Surrogate-model predictions

Task: estimate the estimated HSE06 result for Hf at a Si site next to substitutional P on the Si sublattice in β-Si3N4 (remark: shallow levels aren't counted).
Answer: depth of the -1/-2 level below the CBM 0.92 eV

Q: What does ML-estimated HSE06 give for a complex of the Be_Al substitutional defect and the Zr_Al substitutional defect at nearest-neighbour separation in alpha-Al2O3 in R-3c (remark: shallow levels aren't counted)?
A: The depth of the -1/-2 level below the CBM is 0.33 eV.

Q: What does ML-estimated HSE06 give for a complex of lutetium in place of one aluminum atom and a Cr_i interstitial in cubic AlAs (remark: shallow levels aren't counted)?
A: The CBM-referenced depth of ε(+2/+1) is 1.69 eV.

Task: estimate the ML-estimated HSE06 result for W on Ge's site next to interstitial F in quartz-type GeO2 (remark: shallow levels aren't counted).
Answer: +1/0 level below the conduction band minimum 1.82 eV

Task: estimate the ML-estimated HSE06 result for I in place of one N atom paired with a C interstitial in wurtzite AlN in P63mc (remark: shallow levels aren't counted).
Answer: depth of the 0/-2 level below the CBM 0.24 eV

Task: estimate the ML-estimated HSE06 result for the Ga_In-N_i complex in bixbyite In2O3 (remark: shallow levels aren't counted).
Answer: ε(+1/0) measured down from the conduction band edge 0.48 eV

Q: What does estimated HSE06 give for La occupying one Hf site in the first coordination shell of the Co interstitial in monoclinic HfO2 (remark: shallow levels aren't counted)?
A: The transition level below conduction band (-1/-2) is 0.44 eV.

Q: What does surrogate HSE06 give for one Ni atom in place of a host Sc atom and the H_i defect side by side in cubic Sc2O3 (remark: shallow levels aren't counted)?
A: The energy of the -3/-4 transition below the conduction band bottom is 0.07 eV.

Q: What does ML-predicted HSE06 give for the P_O-V_Zr complex in HfZrO4 in Pc (an ordered alloy) (remark: shallow levels aren't counted)?
A: The transition level below conduction band (+1/-1) is 2.9 eV.

Task: estimate the ML-predicted HSE06 result for fluorine substituting for oxygen next to substitutional lithium on the zirconium sublattice in m-ZrO2 (remark: shallow levels aren't counted).
Answer: 0/-2 thermodynamic level below the CBM 3.69 eV

Q: What does surrogate HSE06 give for the Cl_i defect and the C_i defect side by side in germanium (remark: shallow levels aren't counted)?
A: The charge transition level (0/-1) below the conduction band minimum is 0.17 eV.

Task: estimate the ML-estimated HSE06 result for the N_Si-V_Ge pair in zinc-blende SiGe in F-43m (an ordered alloy) (remark: shallow levels aren't counted).
Answer: distance of the 0/-1 level below the conduction band 0.73 eV

Task: estimate the ML-HSE06 result for a complex of Be at a B site and Cu replacing a B atom in h-BN in P63/mmc (remark: shallow levels aren't counted).
Answer: transition level below conduction band (-2/-3) 1.24 eV